Rough figures, taken from calculations and perturbed at random.

Note on a Σ27(115) grain boundary in Cu with S in hole 1 and S for its roomy atom, in a 2-fold cell: grain boundary segregation energy per defect with approximate r²SCAN (Ansatz, on a learned potential's structure, coarse mesh) is -1.1 eV.
System: Cu_i at the Si0.5Ge0.5/Si(001) heterointerface (impurity sheet density 1.69×10¹⁴ cm⁻²) (remark: another sort of site lies lower; the alloy is an ordered stand-in); functional: approximate r2SCAN; E(interstitial at interface) − E(main interface site): 0.00 eV.
Note on substitutional O on the As site at the AlAs/GaAs(001) interface (impurity sheet density 1.56×10¹⁴ cm⁻²) (remark: a nearly equal site gives another shift): shift of the VBO and CBO (AlAs − GaAs) with approximate r2SCAN is about 0.03 eV.
For the P63/mmc WSe2(0001)/Fm-3m PbSe(111) heterojunction, the approximate r²SCAN+rVV10 with HSE06 band edges valence band step from PbSe to WSe2 is -1.0 eV.
Estimated metastable charge-state transition level (1−/0) referenced to the VBM for substitutional calcium on the hafnium site in monoclinic HfO2 (remark: the host may rearrange around Ca_Hf(0)) (approximate PBE0): about 1.83 eV.
The valence band step from In0.375Al0.5625Ga0.0625As0.9375P0.0625 to In0.5Al0.375Ga0.125As obtained with approximate HSE06+SOC for the In0.5Al0.375Ga0.125As/In0.375Al0.5625Ga0.0625As0.9375P0.0625 heterojunction, pseudomorphic on InP(001) is about -0.13 eV.
